Surrogate-model predictions

Mg on Hf's site next to interstitial vanadium (V, which isn't a vacancy) in monoclinic HfO2 (P21/c) was studied in surrogate hybrid DFT (HSE06) (remark: shallow levels aren't counted), where its (3+/+) defect level above the top of the valence band equals 0.48 eV.